Surrogate-model predictions

| crystal | theory | remark | separation work [J/m2] |
|---|---|---|---|
| I4/mmm TaNi2(001) on a P6_3/mmc Ti(0001) substrate | ML-r²SCAN+rVV10 | - | 4.81 |
| Pm-3m NbRh3(100) on a Fd-3m Ge(110) substrate | ML-r²SCAN+rVV10 | this method failed a lab check: work of separation | 3.94 |
| Cmcm YSi(001) on a Fm-3m Pd(100) substrate | ML-r²SCAN+rVV10 | - | 3.91 |
| Fm-3m Co(111) on a P4_2/m PdS(001) substrate | ML-r²SCAN+rVV10 | this method failed a lab check: work of separation | 2.6 |